amorphous SiO2/HfO2 stack with an oxide layer whose cations are 75% thorium and 25% molybdenum by ML-r²SCAN (remark: a learned potential made the glass; this method failed a lab check; the HfO2 is largely crystalline) → threshold shift -0.314 V